Machine-learning estimates, not calculations

Formula	Functional	Remark	Work of separation [J/m2]
Co2MnSn(100) covered by LaPb3(110)	ML-estimated r2SCAN+rVV10	-	2.47
cubic CuI(110) covered by SiSe2(010)	ML-estimated r2SCAN+rVV10	-	0.16
P4/nmm LaOBr(001) on P42/mnm MgTa2O6(100)	ML-estimated r2SCAN+rVV10	-	0.25
Al(110) covered by PdTe2(0001)	ML-estimated r2SCAN+rVV10	-	1.11
Ba3P2O8(0001) covered by TaIr3(110)	ML-estimated r2SCAN+rVV10	this method failed a lab check: work of separation	0.89
Pb(100) covered by Co2FeAl(111)	ML-estimated r2SCAN+rVV10	-	2.4
Fe3Si(110) covered by Ni3Se2(10-11)	ML-estimated r2SCAN+rVV10	-	2.14
Ni(001) on VB(101) (CrB structure)	ML-estimated r2SCAN+rVV10	this method has passed no lab check, and failed one on pairs that react	4.71
LaInO3(001) covered by cubic CdSe(110)	ML-estimated r2SCAN+rVV10	-	1.19
Pb2OClF(010) covered by cubic CuI(110)	ML-estimated r2SCAN+rVV10	-	0.21
Cmcm BaZnOS(110) on R-3m NaLuS2(0001)	ML-estimated r2SCAN+rVV10	-	1.11
B13C2(01-15) covered by ThP(100)	ML-estimated r2SCAN+rVV10	-	2.61
Fm-3m TiN(100) on Pnma SrCaSi(100)	ML-estimated r2SCAN+rVV10	this method failed a lab check: work of separation	0.72
TiPtGe(100) covered by CuRhO2(10-11)	ML-estimated r2SCAN+rVV10	-	3.48
P-3m1 Ta2C(0001) on Pnma BaCl2(001)	ML-estimated r2SCAN+rVV10	this method failed a lab check: work of separation	0.7
Ca3SiO(100) covered by TaSi2(10-10)	ML-estimated r2SCAN+rVV10	this method failed a lab check: work of separation	2.3
Ti3AlC2(0001) covered by Ag2F(01-11)	ML-estimated r2SCAN+rVV10	-	4.03
BiInO3(110) covered by RbI(100)	ML-estimated r2SCAN+rVV10	-	0.39
RbSmO2(10-14) covered by NbB2(10-11)	ML-estimated r2SCAN+rVV10	this method failed a lab check: work of separation	0.87
Bi2O3(010) covered by InN(0001)A	ML-estimated r2SCAN+rVV10	-	0.78
CaH2(011) covered by hexagonal NbN(10-10)	ML-estimated r2SCAN+rVV10	this method failed a lab check: work of separation	1.55
Pt(100) covered by YAg(111)	ML-estimated r2SCAN+rVV10	-	4.45
I41/amd WB(112) on P-6m2 TaN(10-10)	ML-estimated r2SCAN+rVV10	-	2.19
BaSiF6(11-20) covered by Zr(0001)	ML-estimated r2SCAN+rVV10	this method failed a lab check: work of separation	0.81